monoclinic PuMnCdFe2O8 (C2/c) was studied in ML-HSE06 hybrid DFT, where its estimated band gap equals 2.10 eV.